crystal	symmetry	theory	remark	result
ML ZrS₃ supported on TaSe₂	-	ML-r²SCAN+rVV10 with HSE06 band edges	this method failed a lab check	n-SBH 0.93 eV
CoFeTeO₆	P3̄1c, #163	ML-HSE06 hybrid DFT	-	predicted bandgap 3.07 eV